formula & method & density [g/cm3] \\
\hline
Si$_{24.3}$Y$_7$La$_{3.9}$O$_{64.9}$ glass & an ML model of a learned potential & 3.29 \\